Machine-learning estimates, not calculations

gallium(III) phosphide, pair made of substitutional Ag on the Ga site and substitutional Se on the P site (Ag_Ga–Se_P) | ML-estimated HSE | complex binding energy (positive means attraction) for Fermi level at the valence band maximum: 0.42 eV
monoclinic ZrO2 (P21/c), F on O's site next to P on O's site | ML-HSE | complex binding energy (positive means attraction) for F_O⁺¹ + P_O⁺⁷ -> (F_O–P_O)⁺⁸: -0.93 eV
elemental silicon, pair made of substitutional Au and an interstitial Ni atom (Au_Si–Ni_i) | ML-estimated HSE | complex binding energy (positive means attraction) for neutral pair from neutral constituents: 0.64 eV
ordered Hf0.5Zr0.5O2 (Pc, #7), pair made of substitutional C on the Hf site and substitutional W on the Hf site (C_Hf–W_Hf), long-range-ordered alloy | ML-HSE | complex binding energy (positive means attraction) for C_Hf⁰ + W_Hf⁺² -> (C_Hf–W_Hf)⁺²: 1.05 eV
beta-gallia (C2/m, #12), pair made of substitutional P on the O site and substitutional Te on the O site (P_O–Te_O) | surrogate HSE | complex binding energy (positive means attraction) for P_O⁺³ + Te_O⁰ -> (P_O–Te_O)⁺³: 0.93 eV
sapphire (aluminium oxide), pair made of substitutional Sn on the Al site and an interstitial H atom (Sn_Al–H_i) | surrogate HSE | complex binding energy (positive means attraction) for neutral pair from neutral constituents: 2.77 eV
2H-molybdenum(IV) sulfide, pair made of substitutional Sn on the Mo site and substitutional Y on the Mo site (Sn_Mo–Y_Mo) | surrogate HSE | complex binding energy (positive means attraction) for Sn_Mo⁻¹ + Y_Mo⁻² -> (Sn_Mo–Y_Mo)⁻³: -0.44 eV
cubic Sc2O3 (Ia-3), As on Sc's site next to Ca on Sc's site | ML-predicted HSE | complex binding energy (positive means attraction) for neutral pair from neutral constituents: 2.41 eV
diamond-cubic Ge (Fd-3m), F on Ge's site next to interstitial Mn | surrogate HSE | complex binding energy (positive means attraction) for F_Ge⁰ + Mn_i⁺¹ -> (F_Ge–Mn_i)⁺¹: 1.81 eV
gallium(III) nitride, pair made of substitutional Mn on the Ga site and substitutional Zn on the Ga site (Mn_Ga–Zn_Ga) | estimated HSE | complex binding energy (positive means attraction) for Mn_Ga⁰ + Zn_Ga⁻¹ -> (Mn_Ga–Zn_Ga)⁻¹: 0.2 eV
zinc(II) oxide, pair made of substitutional C on the Zn site and an interstitial Li atom (C_Zn–Li_i) | ML-estimated HSE | complex binding energy (positive means attraction) for C_Zn⁰ + Li_i⁺¹ -> (C_Zn–Li_i)⁺¹: 0.87 eV
indium(III) phosphide, pair made of substitutional O on the P site and substitutional Re on the In site (O_P–Re_In) | surrogate HSE | complex binding energy (positive means attraction) for O_P⁺¹ + Re_In⁺¹ -> (O_P–Re_In)⁺²: 0.06 eV
wurtzite beryllia (P6_3mc, #186), pair made of substitutional Ti on the Be site and an O monovacancy (Ti_Be–V_O) | surrogate HSE | complex binding energy (positive means attraction) for Ti_Be⁰ + V_O⁻² -> (Ti_Be–V_O)⁻²: 4.21 eV
monoclinic HfO2 (P21/c), Nb on Hf's site next to interstitial Mn | ML-estimated HSE | complex binding energy (positive means attraction) for Nb_Hf⁰ + Mn_i⁰ -> (Nb_Hf–Mn_i)⁰: 0.45 eV
zinc-blende GaAs (F-43m, cubic), As-site Br next to Ga-site Cu | estimated HSE | complex binding energy (positive means attraction) for Fermi level at the conduction band minimum: 1.11 eV
rutile stannic oxide (P4_2/mnm, #136), pair made of substitutional Cl on the O site and substitutional P on the Sn site (Cl_O–P_Sn) | surrogate HSE | complex binding energy (positive means attraction) for Cl_O⁺¹ + P_Sn⁺¹ -> (Cl_O–P_Sn)⁺²: 0.02 eV